Machine-learning estimates, not calculations

ML-r²SCAN+rVV10 gives TaSb₂(101̄) deposited on CdAs₂(110) (remark: this method failed a lab check: work of separation) a work of interfacial separation of 0.89 J m⁻².
ML-r²SCAN+rVV10 predicts that TaN(101̄0) [P6̄2m] deposited on TbHg(100) has a work of interfacial separation of 3.86 J m⁻².
ML-r²SCAN+rVV10 predicts that Fm-3m HoS(100) on Cmcm ScGe(010) has a work of interfacial separation of 1.85 J m⁻².
ML-r²SCAN+rVV10 predicts that TiB(001) deposited on CuAu₃(110) has a work of interfacial separation of 3.58 J m⁻².
ML-r²SCAN+rVV10 predicts that rhombohedral MoS₂(0001) deposited on NaScO₂(0001) has a work of interfacial separation of 0.42 J m⁻².
ML-r²SCAN+rVV10 gives Zr(101̄1) deposited on Au(100) a work of interfacial separation of 3.94 J m⁻².
ML-r²SCAN+rVV10 predicts that Mo₂N(001) deposited on MgH₂(100) (remark: this method failed a lab check: work of separation) has a work of interfacial separation of 2.39 J m⁻².
ML-r²SCAN+rVV10 predicts that TaSb₂(001) deposited on LaBi(100) has a work of interfacial separation of 1.53 J m⁻².
ML-r²SCAN+rVV10 gives CuPd(110) on top of GaN(112̄0) (wurtzite type) (remark: this method failed its lab check) a work of separation (WoS) of 2.02 J m⁻².
ML-r²SCAN+rVV10 predicts that Li(110) on top of KCl(001) (rock salt type) (remark: this method failed a lab check: a work of adhesion's change between two substrates) has a work of separation (WoS) of 0.27 J m⁻².
ML-r²SCAN+rVV10 predicts that P63/mmc Co(10-10) on Pnma Nb2C(100) has a work of interfacial separation of 3.49 J m⁻².
ML-r²SCAN+rVV10 gives HfTe₂(0001) deposited on ScNi₂(110) a work of interfacial separation of 1.84 J m⁻².
ML-r²SCAN+rVV10 predicts that CrB₄(101) deposited on Si(110) (remark: this method failed a lab check: work of separation) has a work of interfacial separation of 2.63 J m⁻².
ML-r²SCAN+rVV10 predicts that YCu₅(101̄0) deposited on ScSi(001) has a work of interfacial separation of 2.61 J m⁻².
ML-r²SCAN+rVV10 predicts that P42/mnm GeO2(110) on I4/mmm Ba2ZrO4(001) has a work of interfacial separation of 0.92 J m⁻².
ML-r²SCAN+rVV10 predicts that Fm-3m Ag(111) on P-6m2 ZrTe(10-11) has a work of interfacial separation of 1.81 J m⁻².